## Ge₂OsCl₅O₄F₁₁ in C222₁
ML-r2SCAN results
⟨ħω_LO⟩: 35.8 meV

## AgAsTeO₆ in P-31c
ML-r2SCAN results
⟨ħω_LO⟩: 48.8 meV

## europium hydride chloride in P4/nmm
ML-r2SCAN results
⟨ħω_LO⟩: 39.8 meV

## Al₃YSc₄O₁₂ in Pm
ML-r2SCAN results
⟨ħω_LO⟩: 79.2 meV

## chalcopyrite zinc tin antimonide
ML-r2SCAN results
⟨ħω_LO⟩: 21.6 meV

## Cs₂Pb₂Cl₅F in Amm2
ML-r2SCAN+rVV10 and r2SCAN results
⟨ħω_LO⟩: 24.8 meV

## Ga3AlP4 in P-43m
ML-r2SCAN results
⟨ħω_LO⟩: 51.1 meV

## NbO(AsO₄) in P4/n
ML-r2SCAN results
⟨ħω_LO⟩: 80.9 meV

## BiGaSe3 in Pmc21
ML-r2SCAN results
⟨ħω_LO⟩: 18.3 meV

## BaZn₂Ga₂N₄ in Cm
ML-r2SCAN results
⟨ħω_LO⟩: 56.6 meV

## Nd₁₀Te₃O₂₄ in C2
ML-r2SCAN results
⟨ħω_LO⟩: 59.1 meV

## ScIn(SbO₄)₂ in P31c
ML-r2SCAN results
⟨ħω_LO⟩: 72.2 meV

## MgGaAlSe₄ in I-4
ML-r2SCAN results
⟨ħω_LO⟩: 35.6 meV

## RbDyCdTe₃ in Cmcm
ML-r2SCAN+rVV10 and r2SCAN results
⟨ħω_LO⟩: 16.5 meV

## Sc₄Ge₃O₁₂ in P1
ML-r2SCAN results
⟨ħω_LO⟩: 70.5 meV

## Ca₂LaNbO₆ in I4/m
ML-r2SCAN results
⟨ħω_LO⟩: 67.5 meV

## SrMg₂Sc₂N₄ in Cm
ML-r2SCAN results
⟨ħω_LO⟩: 60.1 meV

## dicalcium nitride hydride in R-3m
ML-r2SCAN results
⟨ħω_LO⟩: 78.5 meV

## BiScTeO6 in P-31c
ML-r2SCAN results
⟨ħω_LO⟩: 56.6 meV

## GaNdO3 in C2/m
ML-r2SCAN results
⟨ħω_LO⟩: 61.8 meV

## Ga2SiSe in I-42d
ML-r2SCAN results
⟨ħω_LO⟩: 28.3 meV

## CsB3O3F2(OH)2 in P1
ML-r2SCAN results
⟨ħω_LO⟩: 54.3 meV

## LiB₁₂Si₂ in Imma
ML-r2SCAN results
⟨ħω_LO⟩: 33.4 meV

## thallous dichromate in C2/c
ML-r2SCAN results
⟨ħω_LO⟩: 22.7 meV

## InScP₂Se₈ in P222
ML-r2SCAN+rVV10 and r2SCAN results
⟨ħω_LO⟩: 25.3 meV

## nickel(II) aluminate in P3m1
ML-r2SCAN results
⟨ħω_LO⟩: 91.0 meV

## AgSc2O2(PO4) in P-1
ML-r2SCAN results
⟨ħω_LO⟩: 60.6 meV

## ordered La₄Lu₂Se₄.₅S₄.₅ in P1
ML-r2SCAN+rVV10 and r2SCAN results
⟨ħω_LO⟩: 28.7 meV

## Li₅AuO₄ in I-4
ML-r2SCAN results
⟨ħω_LO⟩: 67.7 meV

## GdF3 in P63/mmc
ML-r2SCAN results
⟨ħω_LO⟩: 52.4 meV

## K₂(SH)I in P1
ML-r2SCAN+rVV10 and r2SCAN results
⟨ħω_LO⟩: 21.0 meV

## W₃Te₂S₄ in P3m1
ML-r2SCAN results
⟨ħω_LO⟩: 31.9 meV